an ML model of a dielectric-dependent hybrid + spin-orbit coupling gives the BaTiO₃/Ba₀.₅Sr₀.₅GeO₃ heterojunction grown on SrTiO₃(001) (remark: this method failed a lab check) a VBO (BaTiO₃ relative to Ba₀.₅Sr₀.₅GeO₃) of 0.09 eV.
an ML model of a dielectric-dependent hybrid + spin-orbit coupling predicts that the β-AlYO₃/β-Al₀.₇₅Ga₁.₂₅O₃ heterojunction grown on β-Ga₂O₃(010) (remark: this method failed a lab check) has a VBO (β-AlYO₃ relative to β-Al₀.₇₅Ga₁.₂₅O₃) of 0.00 eV.